## monoclinic C10H14O2 (P21)
ML-hybrid DFT (HSE06) results
predicted band gap: 4.93 eV